Rough figures, taken from calculations and perturbed at random

At the approximate HSE06 level, Al on Ga's site next to S on O's site in β-Ga2O3 (remark: Al_Ga–S_O(+6) can rearrange into a lower defect; Al_Ga–S_O(+6) may not be converged; the host may rearrange around Al_Ga–S_O(+4); the host may rearrange around Al_Ga–S_O(+6)) shows a ε(+6/+4) referenced to the valence band edge of 0.43 eV.
According to approximate HSE06, substitutional B on the C site and Sn on the C sublattice on neighbouring sites in C (space group Fd-3m) has a binding energy (positive if they attract) (Fermi level at the conduction band's bottom) of -1.14 eV.
At the approximate HSE06 level, Te on the P site beside a Si atom occupying a Ga site in zinc-blende GaP shows a binding energy (positive if they attract) (Si_Ga(+1) + Te_P(+1) → Si_Ga–Te_P(+2)) of -0.39 eV.
According to approximate HSE06, F occupying one O site immediately neighbouring one Zr atom in place of a host In atom in bixbyite In2O3 (space group Ia-3) has a binding energy in the neutral charge state of -0.25 eV.
According to approximate HSE06, interstitial F next to interstitial F in 4H-SiC (remark: the host may rearrange around F_i–F_i(+2)) has a position of the +2/0 level above the VBM of 1.22 eV.
At the approximate r2SCAN level, the P_As-V_As pair in the -1 charge state in zinc-blende GaAs shows a migration barrier (in all three dimensions) of 2.42 eV.
According to approximate HSE06, O substituting for N in the first coordination shell of C on the B sublattice in bulk hexagonal BN has an energy gain upon C_B(-1) + O_N(0) → C_B–O_N(-1) of 2.08 eV.
At the approximate HSE06 level, Al on Ga's site next to a vacancy of In in InGaZnO4 (space group P2/m) (an ordered alloy) (remark: Al_Ga–v_In(-2) can rearrange into a lower defect; Al_Ga–v_In can rearrange into a lower defect) shows a ε(-2/-3) above the valence band maximum of 1.73 eV.